Estimated by a model fitted to DFT

[ML-estimated HSE06] gallium arsenide, Se replacing As adjacent to Zr replacing Ga (Se_As–Zr_Ga): binding energy of the complex ((Se_As–Zr_Ga)•• from Se_As• + Zr_Ga•, energy cost of separating the pair) = -0.33 eV
[surrogate HSE06] wurtzite beryllium oxide, C replacing O adjacent to K replacing Be (C_O–K_Be): binding energy of the complex ((C_O–K_Be)′′′ from C_O′′ + K_Be′, energy cost of separating the pair) = -0.97 eV
[surrogate HSE06] β-Si3N4 (space group P63/m), O on N's site next to Se on N's site: binding energy of the complex ((O_N–Se_N)′′ from O_N′ + Se_N′, energy cost of separating the pair) = 1.33 eV
[ML-estimated HSE06] 4H-SiC (space group P63mc), vanadium (V, which isn't a vacancy) on Si's site next to interstitial Mn: binding energy of the complex (neutral defects, energy cost of separating the pair) = 1.76 eV
[ML-predicted HSE06] β-gallium oxide, La replacing Ga adjacent to interstitial Cl (La_Ga–Cl_i): binding energy of the complex ((La_Ga–Cl_i)× from La_Ga× + Cl_i×, energy cost of separating the pair) = 0.42 eV
[ML-predicted HSE06] zinc telluride, N replacing Te adjacent to Si replacing Zn (N_Te–Si_Zn): binding energy of the complex ((N_Te–Si_Zn)• from N_Te′ + Si_Zn••, energy cost of separating the pair) = 1.1 eV
[ML-predicted HSE06] bixbyite yttrium oxide, Ge replacing Y adjacent to P replacing Y (Ge_Y–P_Y): binding energy of the complex ((Ge_Y–P_Y)′′′ from Ge_Y′ + P_Y′′, energy cost of separating the pair) = 0.85 eV
[ML-predicted HSE06] silicon, interstitial Fe adjacent to interstitial O (Fe_i–O_i): binding energy of the complex ((Fe_i–O_i)• from Fe_i• + O_i×, energy cost of separating the pair) = 0.44 eV
[estimated HSE06] alpha-alumina, Sb replacing Al adjacent to Sb replacing Al (Sb_Al–Sb_Al): binding energy of the complex ((Sb_Al–Sb_Al)•••• from Sb_Al•• + Sb_Al••, energy cost of separating the pair) = -1.82 eV
[estimated HSE06] ZrSiO4 (space group I41/amd), Be on Si's site next to Hf on Zr's site: binding energy of the complex ((Be_Si–Hf_Zr)•• from Be_Si• + Hf_Zr•, energy cost of separating the pair) = 0.19 eV
[estimated HSE06] aluminum nitride, Sb replacing Al adjacent to Y replacing Al (Sb_Al–Y_Al): binding energy of the complex (Fermi energy at mid-gap, energy cost of separating the pair) = 0.05 eV
[ML-HSE06] m-hafnium oxide, interstitial Hf adjacent to interstitial N (Hf_i–N_i): binding energy of the complex ((Hf_i–N_i)••• from Hf_i•••• + N_i′, energy cost of separating the pair) = 2.13 eV
[ML-predicted HSE06] hexagonal La2O3 (space group P-3m1), As on O's site next to Ca on La's site: binding energy of the complex ((As_O–Ca_La)•••••• from As_O••••••• + Ca_La′, energy cost of separating the pair) = 1.97 eV
[estimated HSE06] bixbyite indium oxide (space group Ia-3), Ge replacing In adjacent to S replacing O (Ge_In–S_O): binding energy of the complex (neutral defects, energy cost of separating the pair) = 0.36 eV
[ML-predicted HSE06] IGZO (space group P2/m), Fe replacing In adjacent to an In vacancy (Fe_In–V_In), an ordered alloy: binding energy of the complex (Fermi energy at the valence band edge, energy cost of separating the pair) = 0.6 eV
[estimated HSE06] ordered Hf0.5Zr0.5O2 (space group Pc), Cu replacing Hf adjacent to Ta replacing Hf (Cu_Hf–Ta_Hf), an ordered alloy: binding energy of the complex (Fermi energy at the conduction band edge, energy cost of separating the pair) = -0.92 eV
[ML-estimated HSE06] hafnium silicate (space group I4_1/amd), C replacing Hf adjacent to a Si vacancy (C_Hf–V_Si): binding energy of the complex ((C_Hf–V_Si)′′′′′′ from C_Hf′′ + V_Si′′′′, energy cost of separating the pair) = -1.12 eV
[ML-HSE06] rutile tin dioxide, Ca replacing Sn adjacent to N replacing O (Ca_Sn–N_O): binding energy of the complex ((Ca_Sn–N_O)• from Ca_Sn′ + N_O••, energy cost of separating the pair) = 3.29 eV
[ML-estimated HSE06] gallium nitride, Li replacing Ga adjacent to Sn replacing Ga (Li_Ga–Sn_Ga): binding energy of the complex ((Li_Ga–Sn_Ga)′ from Li_Ga′′ + Sn_Ga•, energy cost of separating the pair) = 1.01 eV
[ML-estimated HSE06] alpha-SnO (space group P4/nmm), In on Sn's site next to Sc on Sn's site: binding energy of the complex ((In_Sn–Sc_Sn)′′ from In_Sn′ + Sc_Sn′, energy cost of separating the pair) = -0.21 eV
[surrogate HSE06] zincblende Si0.5Ge0.5 (space group F-43m), In replacing Ge adjacent to interstitial C (In_Ge–C_i), an ordered alloy: binding energy of the complex (neutral defects, energy cost of separating the pair) = 0.94 eV
[ML-estimated HSE06] quartz (silica) (space group P3_221), Li replacing Si adjacent to P replacing O (Li_Si–P_O): binding energy of the complex ((Li_Si–P_O)′′′ from Li_Si′′′ + P_O×, energy cost of separating the pair) = 1.09 eV
[surrogate HSE06] cuprite (cuprous oxide), Br replacing O adjacent to interstitial C (Br_O–C_i): binding energy of the complex (Fermi energy at the valence band edge, energy cost of separating the pair) = -0.67 eV
[surrogate HSE06] C (space group Fd-3m), Cl on C's site next to Ga on C's site: binding energy of the complex ((Cl_C–Ga_C)× from Cl_C• + Ga_C′, energy cost of separating the pair) = 2.52 eV
[ML-HSE06] magnesium oxide, Ba replacing Mg adjacent to interstitial Cu (Ba_Mg–Cu_i): binding energy of the complex ((Ba_Mg–Cu_i)• from Ba_Mg× + Cu_i•, energy cost of separating the pair) = 0.19 eV
[surrogate HSE06] monoclinic zirconia, Al replacing Zr adjacent to Te replacing O (Al_Zr–Te_O): binding energy of the complex (Fermi energy at the conduction band edge, energy cost of separating the pair) = 1.46 eV
[surrogate HSE06] cubic scandium oxide (space group Ia-3), Mg replacing Sc adjacent to a Sc vacancy (Mg_Sc–V_Sc): binding energy of the complex ((Mg_Sc–V_Sc)′ from Mg_Sc′ + V_Sc×, energy cost of separating the pair) = 0.29 eV
[ML-HSE06] rhombohedral lanthanum aluminate (space group R-3c), In replacing Al adjacent to interstitial N (In_Al–N_i): binding energy of the complex ((In_Al–N_i)′ from In_Al× + N_i′, energy cost of separating the pair) = 0.08 eV
[estimated HSE06] 2H-tungsten diselenide (space group P6_3/mmc), Hf replacing W adjacent to a Se vacancy (Hf_W–V_Se): binding energy of the complex ((Hf_W–V_Se)× from Hf_W× + V_Se×, energy cost of separating the pair) = 0.44 eV
[ML-HSE06] germanium, substitutional S dopant adjacent to a substitutional Te dopant (S_Ge–Te_Ge): binding energy of the complex (Fermi energy at the conduction band edge, energy cost of separating the pair) = 1.67 eV
[estimated HSE06] cadmium telluride, La replacing Cd adjacent to Zr replacing Cd (La_Cd–Zr_Cd): binding energy of the complex ((La_Cd–Zr_Cd)••• from La_Cd• + Zr_Cd••, energy cost of separating the pair) = -0.45 eV